Si1−xGex (x = 0.65625)/AlP1−xSbx (x = 0.375) on GaAs0.25P0.75(110) by ML-HSE06 with spin–orbit coupling (remark: this method failed a lab check) => VBO (Si0.34375Ge0.65625 relative to AlP0.625Sb0.375) 0.35 eV
In0.125Al0.8125Ga0.0625N/In0.0625Al0.625Ga0.3125N on GaN(0001) by ML-HSE06 with spin–orbit coupling (remark: this method failed a lab check) => VBO (In0.125Al0.8125Ga0.0625N relative to In0.0625Al0.625Ga0.3125N) -0.08 eV
In0.125Al0.0625Ga0.8125As/In0.5625Al0.0625Ga0.375As on In0.875Al0.125As(001) by ML-HSE06 with spin–orbit coupling (remark: this method failed a lab check) => VBO (In0.125Al0.0625Ga0.8125As relative to In0.5625Al0.0625Ga0.375As) 0.17 eV
InAs/In0.8125Al0.1875As0.75P0.25 on In0.9375Al0.0625As(001) by ML-HSE06 with spin–orbit coupling (remark: this method failed a lab check) => VBO (InAs relative to In0.8125Al0.1875As0.75P0.25) 0.13 eV
AlxGa1−xAs (x = 0.125)/GaAs1−xPx (x = 0.9375) on GaP(001) by ML-HSE06 with spin–orbit coupling (remark: this method failed a lab check) => VBO (Al0.125Ga0.875As relative to GaAs0.0625P0.9375) 0.59 eV
InxGa1−xP (x = 0.625)/AlAs on InP(110) by ML-HSE06 with spin–orbit coupling (remark: this method failed a lab check) => VBO (In0.625Ga0.375P relative to AlAs) 0.06 eV
GaAs1−xPx (x = 0.4375)/In0.25Ga0.75As0.3125P0.6875 on AlAs0.375P0.625(001) by ML-HSE06 with spin–orbit coupling (remark: this method failed a lab check) => VBO (GaAs0.5625P0.4375 relative to In0.25Ga0.75As0.3125P0.6875) 0.04 eV
AlAs0.5P0.5/In0.25Al0.75As0.5P0.5 on InP(001) by ML-HSE06 with spin–orbit coupling (remark: this method failed a lab check) => VBO (AlAs0.5P0.5 relative to In0.25Al0.75As0.5P0.5) -0.05 eV
InxGa1−xAs (x = 0.3125)/In0.625Al0.375As0.25P0.75 on In0.9375Ga0.0625P(001) by ML-HSE06 with spin–orbit coupling (remark: this method failed a lab check) => VBO (In0.3125Ga0.6875As relative to In0.625Al0.375As0.25P0.75) 0.49 eV
InxGa1−xAs (x = 0.75)/In0.875Al0.125As0.375P0.625 on InAs0.6875P0.3125(001) by ML-HSE06 with spin–orbit coupling (remark: this method failed a lab check) => VBO (In0.75Ga0.25As relative to In0.875Al0.125As0.375P0.625) 0.24 eV
Al0.9375Ga0.0625As0.75Sb0.25/InP on In0.375Al0.625As(001) by ML-HSE06 with spin–orbit coupling (remark: this method failed a lab check) => VBO (Al0.9375Ga0.0625As0.75Sb0.25 relative to InP) 0.28 eV
AlAs0.125P0.875/In0.1875Al0.3125Ga0.5As on ZnTe(110) by ML-HSE06 with spin–orbit coupling (remark: this method failed a lab check) => VBO (AlAs0.125P0.875 relative to In0.1875Al0.3125Ga0.5As) -0.48 eV
AlAs/GaAs0.125P0.875 on GaAs(001) by ML-HSE06 with spin–orbit coupling (remark: this method failed a lab check) => VBO (AlAs relative to GaAs0.125P0.875) -0.34 eV
InxAl1−xAs (x = 0.25)/InxGa1−xSb (x = 0.0625) on InP(110) by ML-HSE06 with spin–orbit coupling (remark: this method failed a lab check) => VBO (In0.25Al0.75As relative to In0.0625Ga0.9375Sb) -1.26 eV
In0.3125Ga0.6875P/Al0.375Ga0.625As on Al0.9375Ga0.0625As(001) by ML-HSE06 with spin–orbit coupling (remark: this method failed a lab check) => VBO (In0.3125Ga0.6875P relative to Al0.375Ga0.625As) -0.18 eV
Si1−xGex (x = 0.90625)/Si1−xGex (x = 0.15625) on Si(001) by ML-HSE06 with spin–orbit coupling (remark: this method failed a lab check) => VBO (Si0.09375Ge0.90625 relative to Si0.84375Ge0.15625) 0.79 eV
InxGa1−xAs (x = 0.9375)/InP on AlAs0.75Sb0.25(001) by ML-HSE06 with spin–orbit coupling (remark: this method failed a lab check) => VBO (In0.9375Ga0.0625As relative to InP) 0.60 eV
GaN/In0.25Al0.125Ga0.625N on Al0.1875Ga0.8125N(0001) by ML-HSE06 with spin–orbit coupling (remark: this method failed a lab check) => VBO (GaN relative to In0.25Al0.125Ga0.625N) -0.19 eV
InxGa1−xAs (x = 0.625)/In0.4375Ga0.5625As0.75Sb0.25 on InP(001) by ML-HSE06 with spin–orbit coupling (remark: this method failed a lab check) => VBO (In0.625Ga0.375As relative to In0.4375Ga0.5625As0.75Sb0.25) -0.27 eV
CdS/CdxMg1−xSe (x = 0.125) on GaSb(001) by ML-HSE06 with spin–orbit coupling (remark: this method failed a lab check) => VBO (CdS relative to Cd0.125Mg0.875Se) 0.16 eV
InxGa1−xP (x = 0.5625)/InxAl1−xAs (x = 0.4375) on InP(001) by ML-HSE06 with spin–orbit coupling (remark: this method failed a lab check) => VBO (In0.5625Ga0.4375P relative to In0.4375Al0.5625As) 0.01 eV
GaAs1−xSbx (x = 0.75)/CdxMg1−xS (x = 0.25) on InP(001) by ML-HSE06 with spin–orbit coupling (remark: this method failed a lab check) => VBO (GaAs0.25Sb0.75 relative to Cd0.25Mg0.75S) 2.51 eV
GaAs0.375P0.625/Al0.75Ga0.25As0.8125P0.1875 on In0.49Ga0.51As(110) by ML-HSE06 with spin–orbit coupling (remark: this method failed a lab check) => VBO (GaAs0.375P0.625 relative to Al0.75Ga0.25As0.8125P0.1875) 0.30 eV
In0.8125Ga0.1875As0.5P0.5/InxAl1−xAs (x = 0.5) on InP(001) by ML-HSE06 with spin–orbit coupling (remark: this method failed a lab check) => VBO (In0.8125Ga0.1875As0.5P0.5 relative to In0.5Al0.5As) 0.08 eV